Formula	Space group	Case	Theory	Result
TaNbC2	R-3m	(0001) surface	ML-BEEF-vdW, on RPBE's structures	N adsorption energy (BEEF-vdW) -1.29 eV
Ti$_4$CuZnC$_2$(10-13) slab	P-6m2, no. 187	-	ML-r²SCAN	meta-GGA (r2SCAN) adsorption energy for *C 1.04 eV
Sr7Mg	Fm-3m	(100) surface	ML-r²SCAN	meta-GGA (r2SCAN) adsorption energy for *H -0.79 eV
Ni$_6$Cu$_3$Ga$_2$Ge(1 0 3) slab	I4/mmm, no. 139	-	ML-RPBE	RPBE adsorption energy of H -0.54 eV
La$_2$AuIn$_8$(1 1 1) slab	P4/mmm, no. 123	-	ML-r²SCAN	meta-GGA (r2SCAN) adsorption energy for *C 3.56 eV
AgBiS$_2$(10-14) slab	P3$_1$21, no. 152	-	an ML model of the study of adsorption in HSE06+D4 (starting from r2SCAN+rVV10's structures)	ΔE$_{ads}$ of O (HSE06-D4) 1.95 eV
IrPt$_3$(1 0 2) slab	P4/mmm, no. 123	-	ML-RPBE	CH$_3$ adsorption energy (RPBE) 0.68 eV
CeRuSi	P4/nmm	(001) surface	ML-BEEF-vdW, on RPBE's structures	E$_{ads}$ of CO (BEEF-vdW) -1.26 eV
BiPdSe	P213	(210) surface	ML-r²SCAN	meta-GGA (r2SCAN) adsorption energy for *O 1.46 eV
SrCo$_3$Sb$_2$(1 0 -1) slab	C2/m, no. 12	-	an ML model of the study of adsorption in HSE06+D4 (starting from r2SCAN's structures)	ΔE$_{ads}$ of S (HSE06-D4) -1.53 eV
Cu$_2$HfGa(3 3 1) slab	Fm-3m, no. 225	-	ML-RPBE	CO adsorption energy (RPBE) -1.67 eV
Hf$_9$AlSi$_4$(1 1 0) slab	I4/mcm, no. 140	-	an ML model of the study of adsorption in HSE06 (starting from r2SCAN's structures)	E$_{ads}$ of CO (HSE06) -3.25 eV
Ni$_5$VIr$_6$(1 2 3) slab	Immm, no. 71	-	ML-RPBE	RPBE adsorption energy of H -0.48 eV
CoTa$_3$O$_8$(0 0 1) slab	P2$_1$/c, no. 14	-	an ML model of the study of adsorption in HSE06+D4 (starting from r2SCAN's structures)	HSE06-D4 adsorption energy of OH -1.38 eV
BiGa$_3$O$_6$(3 1 0) slab	Cmc2$_1$, no. 36	-	ML-r²SCAN	meta-GGA (r2SCAN) adsorption energy for *H -0.19 eV
Al$_{13}$Re$_8$(1 1 1) slab	Fddd, no. 70	-	ML-RPBE	RPBE adsorption energy of H -0.60 eV